Crystal & Functional & Remark & Result \\
\hline
β-Al$_{1.5}$In$_{0.25}$Ga$_{0.25}$O$_3$/β-(Al$_{0.625}$Ga$_{0.375}$)$_2$O$_3$ heterostructure grown on β-Al$_{0.75}$In$_{0.25}$GaO$_3$(001) & an ML model of a dielectric-dependent hybrid with spin–orbit coupling & this method failed a lab check & conduction band offset (β-Al$_{1.25}$Ga$_{0.75}$O$_3$ relative to β-Al$_{1.5}$In$_{0.25}$Ga$_{0.25}$O$_3$) 0.21 eV \\
β-AlIn$_{0.25}$Ga$_{0.75}$O$_3$/β-LuGaO$_3$ heterostructure grown on β-Al$_{0.75}$Ga$_{1.25}$O$_3$(−201) & an ML model of a dielectric-dependent hybrid with spin–orbit coupling & this method failed a lab check & conduction band offset (β-LuGaO$_3$ relative to β-AlIn$_{0.25}$Ga$_{0.75}$O$_3$) 0.31 eV \\
PbHfO$_3$/Sr$_{0.5}$Pb$_{0.5}$SnO$_3$ heterostructure grown on LaScO$_3$(001) & an ML model of a dielectric-dependent hybrid with spin–orbit coupling & this method failed a lab check & conduction band offset (Sr$_{0.5}$Pb$_{0.5}$SnO$_3$ relative to PbHfO$_3$) -0.50 eV \\
BiSc$_{0.5}$In$_{0.5}$O$_3$/CaSn$_{0.5}$Ge$_{0.5}$O$_3$ heterostructure grown on SrTiO$_3$(001) & an ML model of a dielectric-dependent hybrid with spin–orbit coupling & this method failed a lab check & conduction band offset (CaSn$_{0.5}$Ge$_{0.5}$O$_3$ relative to BiSc$_{0.5}$In$_{0.5}$O$_3$) -0.51 eV \\